Estimates from a network trained on simulations (not calculations).

[ML-r²SCAN+rVV10 with HSE06 band edges] Bi₂Te₂O (R3̄m, no. 166), O self-interstitial, in the growth that favours it most (remark: further charges may be stable): defect formation energy with E_F halfway between the VBM and CBM = 1.2 eV
[ML-r²SCAN with HSE06 band edges] Ba₃PbTe₄ (Pmmm, no. 47), vacancy on the Ba sublattice, in the growth that favours it most (remark: further charges may be stable): defect formation energy with E_F halfway between the VBM and CBM = 0.6 eV
[an ML model of the study of a defect (r²SCAN+rVV10, against HSE06's band edges)] Ba₃MgUS₆ (R3̄c, no. 167), K at an interstitial site (remark: further charges may be stable): defect formation energy (DFE) with E_F at the center of the band gap, under defect-favoring growth conditions = 1.8 eV
[ML-r²SCAN+rVV10 with HSE06 band edges] AgInTeSe (Cc), N on Te's site, in the growth that favours it most (remark: further charges may be stable): defect formation energy with E_F halfway between the VBM and CBM = 3.4 eV